Estimates, from a fitted model

ML-estimated longitudinal sound speed [km s⁻¹]:
Cs5Sb3Cl14 | 2.57
Cu2In0.07Ge0.93Se3 | 3.60
Ti2AlBr [P6_3/mmc] | 5.5
Ti2BS | 8.2
Cd3PtF10 | 3.61
Ag2Se0.98S0.02 | 3.11
Ba0.01Sr0.99CO3 | 5.2
Sr3Ta2ZnO9 | 5.7
OTa5C6 | 6.6
Hg0.2Zn0.8S | 4.73
Ga3Ge7K3Te20 | 2.53
F2 | 2.49
K2S0.7O0.3 | 4.30
Rb3FeAu2O6 | 3.26
YbZr3Al3SnC5 | 7.0